Ag(111) on RuO2(101) (rutile structure) was studied in ML-r2SCAN+rVV10 (remark: this method failed a lab check), where its separation work equals 1.31 J m-2.
Pb(001) deposited on GeO$_{2}$(110) (rutile structure) was studied in ML-r2SCAN+rVV10 (remark: this method failed a lab check), where its separation work equals 0.84 J m-2.
Os(0001) deposited on MgTiO$_{3}$(10$\bar{1}$4) (ilmenite type) was studied in ML-r2SCAN+rVV10 (remark: this method failed a lab check), where its separation work equals 1.37 J m-2.
Within ML-r2SCAN+rVV10, Li(110) deposited on ZrSi(210) (FeB type) (remark: this method failed a lab check) is found to have a separation work of 1.74 J m-2.